Estimates, from a fitted model

For each compound: ML-estimated direct gap [eV]; ML-estimated Vickers hardness [HV]
Ni1.9Ca0.1SiO4: 4.26 1123
In1.85Fe0.15O3: 2.92 835
Sr3BaPdO6: 2.89 696
Tl0.96AgSn0.04O2: 1.11 262
Li3TiSbPt: 1.04 428
Si0.3Ge0.7C: 3.95 2590
Cs1 Eu1 Pr1 S3: 1.74 196
S3 Sb1: 1.95 94
Cl1 Ga1 O1: 5.70 323
Ba5MnS6: 2.84 220
BiS0.13Se0.87I (space group No. 62): 1.39 73
Bi1 Ca2 Nb1 O6: 3.69 570
Rb3 Se4 Si1: 3.09 89
Cd3Se2Cl2: 3.20 75
C2 Ca2 O18 Tm3 V3: 4.19 555
Bi1 O6 P1 Sr2: 4.36 424
Al3 C3 Pr1 (space group No. 194): 1.62 1158
Ba1 Cs1 S4 Sb1 (space group No. 62): 2.97 118
Ga1.91Fe0.09O3: 4.32 1235
Ba3Hg2Ge3O11: 3.80 398
TlDyS1.94O0.06: 2.69 182
Sn0.98Ga0.02S (space group No. 62): 1.27 72
RbNbYbHO5: 2.98 660
As2 Se5: 1.76 48.6
KSrGdS3 (space group Pnma): 3.60 193
Hf0.15Si0.85O2: 7.35 1077
AgBi2Br7: 2.50 51
Ca1 P2: 1.56 473
Ag2 S11 Ta4: 0.93 259
F3 I1: 3.80 168
BiP5O14: 5.63 558
Sn0.98Ge0.02S: 1.29 73